Estimates for ideal, clean interfaces

At the ML-estimated r²SCAN+rVV10 level, MgPd(110) (Pm-3m) on top of ErSb(100) (Fm-3m) shows a work of interfacial separation of 1.57 J/m².
According to ML-estimated r²SCAN+rVV10, W(111) (Im-3m) on top of AgCuS(001) (Cmcm) (remark: this method failed a lab check: work of separation) has a work of interfacial separation of 3.44 J/m².
According to ML-estimated r²SCAN+rVV10, R-3m Bi(0001) on P63/mmc Hf(0001) has a work of interfacial separation of 1.53 J/m².
According to ML-estimated r²SCAN+rVV10, CuAu<sub>3</sub>(100) (Pm-3m) on top of Nb(111) (Im-3m) has a work of interfacial separation of 3.99 J/m².
According to ML-estimated r²SCAN+rVV10, LaInO<sub>3</sub>(100) (Pnma) on top of BaZrO<sub>3</sub>(110) (Pm-3m) has a work of interfacial separation of 2.75 J/m².
According to ML-estimated r²SCAN+rVV10, P6/mmm YB2(11-20) on I-4 Ni3P(101) has a work of interfacial separation of 3.45 J/m².
According to ML-estimated r²SCAN+rVV10, I4/mcm Ta2Si(211) on Fm-3m KCl(100) (remark: this method failed a lab check: work of separation) has a work of interfacial separation of 0.5 J/m².
At the ML-estimated r²SCAN+rVV10 level, ZnS(10-10) (P6<sub>3</sub>mc) on top of HfO<sub>2</sub>(111) (P2<sub>1</sub>/c) shows a work of interfacial separation of 0.92 J/m².
At the ML-estimated r²SCAN+rVV10 level, Ni<sub>3</sub>Si(110) (Pm-3m) on top of Ca<sub>3</sub>GeO(121) (Imma) (remark: this method failed a lab check: work of separation) shows a work of interfacial separation of 2.62 J/m².
At the ML-estimated r²SCAN+rVV10 level, CoSi<sub>2</sub>(111) (Fm-3m) on top of Ta<sub>4</sub>AlC<sub>3</sub>(0001) (P6<sub>3</sub>/mmc) shows a work of interfacial separation of 4.38 J/m².
According to ML-estimated r²SCAN+rVV10, YbIn(100) (Pm-3m) on top of Ni<sub>3</sub>S<sub>2</sub>(10-11) (R32) has a work of interfacial separation of 2.24 J/m².
According to ML-estimated r²SCAN+rVV10, Fm-3m Au(110) on I41/a BaWO4(001) (remark: this method failed a lab check: work of separation) has a work of interfacial separation of 0.61 J/m².